Calculated results with some random noise added

approximate HSE06 gives C substituting for Al and the Ga-on-Al substitution side by side in alpha-Al2O3 a pair binding energy at total charge +2 of 0.31 eV.
approximate HSE06 gives Ta on the Hf sublattice paired with a single La atom replacing Hf at nearest-neighbour distance in polar orthorhombic HfO2 a E_B (neutral) of 4.54 eV.